Calculated results with some random noise added

With approximate HSE06, we obtain for Sr substituting for Hf in the first coordination shell of Ta on the Hf sublattice in polar orthorhombic HfO2 (remark: the host may rearrange around Sr_Hf–Ta_Hf(+2); the host may rearrange around Sr_Hf–Ta_Hf(+1)) a transition level for +2/+1 relative to the VBM of 0.79 eV. Calculations on Al replacing a La atom next to an Al atom occupying a La site in hexagonal La2O3 with approximate HSE06 yield a transition level above valence band (+1/0) of 0.75 eV. Calculations on a nearest-neighbor pair of the Ga vacancy and a Cd atom occupying a Ga site in zinc-blende GaP (F-43m) with approximate HSE06 (remark: Cd_Ga–v_Ga can rearrange into a lower defect) yield a -3/-4 level relative to the VBM of 1.97 eV. With approximate HSE06, we obtain for the Al_Zr-Si_Zr complex in monoclinic ZrO2 (P21/c) (remark: the host may rearrange around Al_Zr–Si_Zr(+1)) a E(+1/0) − E_VBM of 1.12 eV. Calculations on interstitial N next to interstitial N in 2H-AlN with approximate HSE06 yield a thermodynamic -1/-2 level above the valence band of 3.46 eV. With approximate HSE06, we obtain for sulfur on the arsenic site paired with a vacant gallium site in In0.5Ga0.5As, with In and Ga in alternate (001) planes (the real alloy is mostly random) (remark: S_As–v_Ga(0) may not be converged) a transition level above valence band (0/-1) of 0.51 eV. With approximate HSE06, we obtain for F on the O sublattice in the first coordination shell of the Hf-on-Y substitution in C-type Y2O3 a transition level for -1/-2 relative to the VBM of 5.39 eV. With approximate HSE06, we obtain for O in place of one As atom next to the Ga vacancy in zinc-blende GaAs an energy of the -1/-2 transition above the valence band top of 0.59 eV.